Estimated by a model fitted to DFT

We ran ML-estimated r²SCAN+rVV10 on a tetragonal BaTe3(001)/orthorhombic SrSnO3(010) junction and found that its work per unit area to separate the interface into two free surfaces is 0.41 J/m^2.
We ran ML-estimated r²SCAN+rVV10 on an AlB2-type ThNi2(0001)/CsCl-type LiTl(100) junction and found that its work per unit area to separate the interface into two free surfaces is 2.29 J/m^2.
We ran ML-estimated r²SCAN+rVV10 on a cubic LuS(100)/orthorhombic Ru5Si3(010) junction and found that its work per unit area to separate the interface into two free surfaces is 2.49 J/m^2.
When a body-centered tetragonal In(001)/tetragonal Ba2Nb5O9(001) junction is calculated with ML-estimated r²SCAN+rVV10, the work per unit area to separate the interface into two free surfaces is 0.92 J/m^2.
We ran ML-estimated r²SCAN+rVV10 on a hexagonal V2AlC(10-10)/rhombohedral Bi3Se4(0001) junction and found that its work per unit area to separate the interface into two free surfaces is 1.27 J/m^2.
We ran ML-estimated r²SCAN+rVV10 on Im-3m Cs(110) on Fd-3m LuIr2(100) and found that its work per unit area to separate the interface into two free surfaces is 1.27 J/m^2.
We ran ML-estimated r²SCAN+rVV10 on Im-3m Ta(111) on Fm-3m SrF2(110) (remark: this method failed a lab check: work of separation) and found that its work per unit area to separate the interface into two free surfaces is 1.11 J/m^2.
When Ca(111)/S-terminated Ti2SC(0001) (211 MAX type) is calculated with ML-estimated r²SCAN+rVV10 (remark: this method has passed no lab check, and failed one on pairs that react), the reversible work per unit area to separate the interface into two free surfaces is 2.78 J/m^2.
We ran ML-estimated r²SCAN+rVV10 on Im-3m Na(100) on Pm-3m YZn(110) and found that its work per unit area to separate the interface into two free surfaces is 0.81 J/m^2.
We ran ML-estimated r²SCAN+rVV10 on a trigonal Ti3O(0001)/C40 NbGe2(0001) junction and found that its work per unit area to separate the interface into two free surfaces is 4.75 J/m^2.
We ran ML-estimated r²SCAN+rVV10 on Pnma Pt2Ge3(100) on P4/nmm PrOI(001) (remark: this method failed a lab check: work of separation) and found that its work per unit area to separate the interface into two free surfaces is 0.37 J/m^2.
We ran ML-estimated r²SCAN+rVV10 on an orthorhombic YSi(010)/hexagonal BaAg5(0001) junction and found that its work per unit area to separate the interface into two free surfaces is 1.68 J/m^2.
When a CrB-type TaB(111)/rhombohedral MoS2(0001) junction is calculated with ML-estimated r²SCAN+rVV10 (remark: this method failed a lab check: work of separation), the work per unit area to separate the interface into two free surfaces is 1.01 J/m^2.
When a cubic Ca3BiN(100)/tetragonal LiOH(001) junction is calculated with ML-estimated r²SCAN+rVV10, the work per unit area to separate the interface into two free surfaces is 1.12 J/m^2.
We ran ML-estimated r²SCAN+rVV10 on I41/a CaZnF4(112) on P21/c LaVO4(001) and found that its work per unit area to separate the interface into two free surfaces is 1.21 J/m^2.
When I4/mmm ZrAl3(001) on Pm-3m RuAl(100) is calculated with ML-estimated r²SCAN+rVV10, the work per unit area to separate the interface into two free surfaces is 6.03 J/m^2.
We ran ML-estimated r²SCAN+rVV10 on a tetragonal YSi2(103)/tetragonal Mo3B2(100) junction and found that its work per unit area to separate the interface into two free surfaces is 3.62 J/m^2.
When Pnma SrIn2O4(001) on Fm-3m RbCl(100) is calculated with ML-estimated r²SCAN+rVV10, the work per unit area to separate the interface into two free surfaces is 0.6 J/m^2.
We ran ML-estimated r²SCAN+rVV10 on a tetragonal Hf3Si2(100)/cubic TmAu(110) junction and found that its work per unit area to separate the interface into two free surfaces is 2.77 J/m^2.
When a cubic ScN(100)/tetragonal K2MgH4(001) junction is calculated with ML-estimated r²SCAN+rVV10, the work per unit area to separate the interface into two free surfaces is 0.36 J/m^2.
When an orthorhombic Ca2Ge(001)/perovskite GdGaO3(110) junction is calculated with ML-estimated r²SCAN+rVV10, the work per unit area to separate the interface into two free surfaces is 1.22 J/m^2.
When Ca(111)/MoN(10−11) (δ-MoN type) is calculated with ML-estimated r²SCAN+rVV10 (remark: this method has passed no lab check, and failed one on pairs that react), the reversible work per unit area to separate the interface into two free surfaces is 2.66 J/m^2.
When a pyrite-type PdSb2(110)/A15 Cr3Si(110) junction is calculated with ML-estimated r²SCAN+rVV10, the work per unit area to separate the interface into two free surfaces is 3.84 J/m^2.
When a rhombohedral B13C2(01-12)/L12 VIr3(100) junction is calculated with ML-estimated r²SCAN+rVV10, the work per unit area to separate the interface into two free surfaces is 5.92 J/m^2.